Within an ML model of the study of adsorption in HSE06 (starting from r2SCAN's structures), TbAlSi(130) [Cmcm, #63] is found to have a DFT-HSE06 adsorption energy of atomic fluorine of -2.0 eV.
Within ML-RPBE, the (151) surface of VCo2Pt3 [Cmmm] is found to have an E_ads(H) from RPBE of -0.4 eV.
Within an ML model of the study of adsorption in HSE06+D4 (starting from r2SCAN's structures), the (101) surface of ZnSc2Se4 [Pnma] is found to have a ΔE_ads(H2O) at the HSE06-D4 level of -1.2 eV.
Gd2SnS5(101) [Pbam, #55] was studied in an ML model of the study of adsorption in HSE06 (starting from r2SCAN's structures), where its E_ads of CO (HSE06) equals -0.5 eV.
Rh2Si3S3(10-11) [R-3, #148] was studied in ML-BEEF-vdW, on RPBE's structures, where its ΔE_ads of S* (DFT, BEEF-vdW) equals -0.7 eV.
MgBe2Si2(0001) [P-3m1, #164] was studied in an ML model of the study of adsorption in HSE06+D4 (starting from r2SCAN's structures), where its H adsorption energy (HSE06+D4) equals -0.4 eV.
The (30-32) surface of Ca2Ti4Zn10Fe3Ag5 [P-62m] was studied in ML-RPBE, where its *OH adsorption energy ΔE from RPBE equals -1.5 eV.
Within ML-RPBE, Zr3Fe4Ge4(010) [Immm, #71] is found to have a *CO adsorption energy ΔE from RPBE of -1.7 eV.
Na2ZrTeO6(0001) [R-3, #148] was studied in an ML model of the study of adsorption in HSE06 (starting from r2SCAN's structures), where its DFT-HSE06 adsorption energy of atomic hydrogen equals 0.5 eV.
Within ML-RPBE, Mn6GaGe(10-11) [P-6m2, #187] is found to have a *OH adsorption energy ΔE from RPBE of -0.9 eV.
Within ML-RPBE, Mo(0001) [P63/mmc, #194] is found to have an E_ads(N) from RPBE of -1.5 eV.
Within an ML model of the study of adsorption in HSE06+D4 (starting from r2SCAN's structures), the (10-14) surface of Pd8Zr27C24 [R32] is found to have a ΔE_ads(OH) at the HSE06-D4 level of -2.0 eV.
Mg2WRh3(100) [P4/mmm, #123] was studied in ML-r2SCAN meta-GGA, where its r2SCAN-calculated adsorption energy E_ads for CO equals -2.4 eV.
Within an ML model of the study of adsorption in HSE06+D4 (starting from r2SCAN's structures), KCo14Sn2(103) [P4/mmm, #123] is found to have an O adsorption energy (HSE06+D4) of -0.7 eV.
Within ML-RPBE, Sm2Sc2SnGeO(001) [P4/nmm, #129] is found to have an E_ads(C) from RPBE of 3.2 eV.
The (110) surface of Ni5PtAl6 [Cmmm] was studied in ML-RPBE, where its E_ads(O) from RPBE equals -0.6 eV.
ThTaN3(230) [Pmn21, #31] was studied in ML-r2SCAN meta-GGA, where its DFT-r2SCAN adsorption energy of atomic sulfur equals -1.3 eV.
Within ML-RPBE, the (11-20) surface of CaNi2Zn3 [P6/mmm] is found to have a *CO adsorption energy ΔE from RPBE of -1.5 eV.
Rb2Ag2ZrTe4(010) [C222, #21] was studied in an ML model of the study of adsorption in HSE06 (starting from r2SCAN+rVV10's structures), where its DFT-HSE06 adsorption energy of atomic oxygen equals 1.6 eV.
Within an ML model of the study of adsorption in HSE06+D4 (starting from r2SCAN's structures), Mg2Zn2Ru(110) [I4/mmm, #139] is found to have a N adsorption energy (HSE06+D4) of -0.3 eV.
NiIr(100) [Pmmn, #59] was studied in an ML model of the study of adsorption in HSE06 (starting from r2SCAN's structures), where its E_ads of CO (HSE06) equals -2.1 eV.
Within ML-RPBE, NiPdSi(101) [Pnma, #62] is found to have an E_ads(O) from RPBE of 0.4 eV.
The (110) surface of ScTiIrCu [F-43m] was studied in ML-r2SCAN meta-GGA, where its DFT-r2SCAN adsorption energy of atomic hydrogen equals -0.9 eV.
Ag2MgSiSe4(010) [Pc, #7] was studied in an ML model of the study of adsorption in HSE06 (starting from r2SCAN+rVV10's structures), where its DFT-HSE06 adsorption energy of atomic sulfur equals 0.8 eV.